Estimates for ideal, clean interfaces

We ran ML-estimated r²SCAN+rVV10 on CuZn(110) bonded to rock salt-type KCl(110) (remark: this method failed a lab check: a work of adhesion's change between two substrates) and found that its work of separation is 0.42 J/m².
When Os(0001) bonded to trigonal boria-type B2O3(01−11) is calculated with ML-estimated r²SCAN+rVV10 (remark: this method failed a lab check: a work of adhesion's change between two substrates), the work of separation is 0.53 J/m².
When rhombohedral KPrS2(0001) with a hexagonal CdS(0001)B overlayer is calculated with ML-estimated r²SCAN+rVV10, the work of separation is 0.64 J/m².
We ran ML-estimated r²SCAN+rVV10 on trigonal CaZn2As2(10-11) with a tetragonal NbIr(101) overlayer (remark: this method failed a lab check: work of separation) and found that its work of separation is 1.81 J/m².
When cubic La2Hf2O7(110) with an orthorhombic Sc2S3(001) overlayer is calculated with ML-estimated r²SCAN+rVV10, the work of separation is 0.91 J/m².
When tetragonal TaO2(101) with a tetragonal Sn(100) overlayer is calculated with ML-estimated r²SCAN+rVV10, the work of separation is 1.07 J/m².
We ran ML-estimated r²SCAN+rVV10 on rhombohedral BaGeF6(11-20) with an orthorhombic Gd3NbO7(111) overlayer and found that its work of separation is 1.63 J/m².
We ran ML-estimated r²SCAN+rVV10 on P42/mnm MoO2(001) on Fm-3m Xe(100) (remark: this method failed a lab check: work of separation) and found that its work of separation is 0.22 J/m².
We ran ML-estimated r²SCAN+rVV10 on tetragonal CaCrO4(101) with a cubic YPt3(110) overlayer (remark: this method failed a lab check: work of separation) and found that its work of separation is 1.94 J/m².
We ran ML-estimated r²SCAN+rVV10 on cubic Ni(111) with a tetragonal Ni3P(110) overlayer and found that its work of separation is 3.63 J/m².
When orthorhombic Co2Si(001) with an orthorhombic YGe(001) overlayer is calculated with ML-estimated r²SCAN+rVV10, the work of separation is 2.58 J/m².
We ran ML-estimated r²SCAN+rVV10 on hexagonal BN(0001) with an orthorhombic RuSb2(010) overlayer and found that its work of separation is 0.36 J/m².